Estimates, from a fitted model

Columns: ML-estimated bulk modulus [GPa]; ML-estimated average volume per atom [Å³ per atom]; ML-estimated melting point [K]; ML-estimated formation enthalpy [eV per atom]; ML-estimated total thermal conductivity [W/mK]
CrSeCl = 23 21.4 1112 -1.0 4.5
hafnium silicide (Hf$_7$Si) = 120 20.9 2186 -0.32 9
SnTeO$_3$ = 50 15.82 1142 -1.4 2.6
intermetallic BaSrSn = 26 40.7 1463 -0.70 0.8
Zn$_6$O$_5$Cl$_2$ = 77 14.96 1439 -1.7 5.0
palladium strontium cobalt arsenide (Pd$_{0.28}$Sr$_{0.72}$Co$_{1.92}$As$_2$) = 80 17.18 1340 -0.55 15
GdV3O9 = 73 13.91 1278 -2.7 2.6
potassium zinc fluoride (KZnF$_4$) = 41 14.14 766 -2.4 2.2